Approximate values from a learned model for known or invented materials (not simulated directly).

- AsScFe₂O₆ in R3: ML-r2SCAN+U electron m* (∥ c) 6.4 mₑ
- MgClF in Pmn21: ML-r2SCAN electron m* (∥ c) 0.42 mₑ
- MgLaPTe in R3m: ML-r2SCAN+rVV10 electron m* (∥ c) 0.65 mₑ
- PbCuSe₂O₇ in Pbcm: ML-r2SCAN electron m* (∥ c) 4.6 mₑ
- C₄H₇InO₅ in Cmcm: ML-r2SCAN+rVV10 electron m* (∥ c) 0.99 mₑ
- CsNaLi3Tl5Br16 in R3m: ML-r2SCAN+rVV10 electron m* (∥ c) 1.31 mₑ
- Ca₂MgSn₃Se₆ in C2/m: ML-r2SCAN+rVV10 electron m* (∥ c) 0.269 mₑ
- Ca3Al3TaGe2O14 in P321: ML-r2SCAN electron m* (∥ c) 0.57 mₑ
- BaBeTh₂N₄ in Cmcm: ML-r2SCAN electron m* (∥ c) 1.03 mₑ
- Na₃GdP₂ in I4/m: ML-r2SCAN electron m* (∥ c) 0.60 mₑ
- HgPdBr₆ in P3̄1c: ML-r2SCAN+rVV10 electron m* (∥ c) 1.95 mₑ
- CaMnF₄ in I4₁/amd: ML-r2SCAN+U electron m* (∥ c) 0.60 mₑ
- Na₃CaSr₂Sb₂As in Amm2: ML-r2SCAN+rVV10 electron m* (∥ c) 0.45 mₑ
- KGd(MnO3)F2 in Fddd: ML-r2SCAN electron m* (∥ c) 3.9 mₑ
- Al₇Te₁₀ in R32: ML-r2SCAN+rVV10 electron m* (∥ c) 1.24 mₑ
- BaEuCu₂Se₂I₂ in P1̄: ML-r2SCAN electron m* (∥ c) 0.58 mₑ
- Nb₉Po₃SeI₂₄ in I4̄: ML-r2SCAN+rVV10 electron m* (∥ c) 2.46 mₑ
- Cu2BaO4 in Pmma: ML-r2SCAN electron m* (∥ c) 3.0 mₑ
- SrCaMgS₃ in Cmcm: ML-r2SCAN electron m* (∥ c) 0.81 mₑ
- Cs₆NaGd₂Ta₃O₁₂ in Cm: ML-r2SCAN electron m* (∥ c) 1.35 mₑ
- TmBO₃ in Pnma: ML-r2SCAN electron m* (∥ c) 0.84 mₑ
- Tl₅TcO₄F₂ in Amm2: ML-r2SCAN electron m* (∥ c) 1.49 mₑ
- I₃H₁₀Cl₂N₂Pd in Pbcm: ML-r2SCAN+rVV10 electron m* (∥ c) 0.45 mₑ
- BaGdAgS₃ in Cmcm: ML-r2SCAN+rVV10 electron m* (∥ c) 1.36 mₑ